1. orthorhombic Lu3ScSn2C in Immm: ML-r²SCAN light transmittance τ_v of a 10 nm layer 25.2 %
2. orthorhombic Mg4TaMn2ZnPd2 in Ibam: ML-r²SCAN maximum plasma frequency 3.31 eV
3. tetragonal Sr9Ga4Ag3Rh2 in I-42m: ML-r²SCAN transverse elastic wave velocity v_t 1.76 km s⁻¹
4. HfSn5 in C2/m: ML-r²SCAN ε″ (interband, 0.5 eV) 112
5. trigonal WTeSe in P-3m1: ML-r²SCAN+rVV10 volume per atom 23.3 Å³/atom
6. monoclinic BaTaON2 in C2/m: ML-r²SCAN shifted to the HSE06 gap Abbe number 13.6
7. Al7Si4As7 in P3m1: ML-r²SCAN largest effective e_31 of a substrate-clamped film 0.056 C/m2
8. BaCdBi4O8 in R3m: ML-r²SCAN shifted to the HSE06 gap n_o(589 nm) 2.48
9. triclinic F16H12Ta2N8 in P-1: ML-r²SCAN+rVV10 linear pressure coefficient of E_g -25 meV/GPa
10. Zr21Nb2Pt7N10 in P21/c: ML-r²SCAN ε″ (interband, 3 eV) 11.8
11. trigonal Sc3MgAg in P-3m1: ML-r²SCAN theoretical density 3.95 g/cm^3
12. triclinic Rb2Te2O7 in P-1: ML-r²SCAN shifted to the HSE06 gap optical absorption coefficient for vertical transitions at a wavelength of 589 nm 0.0 per μm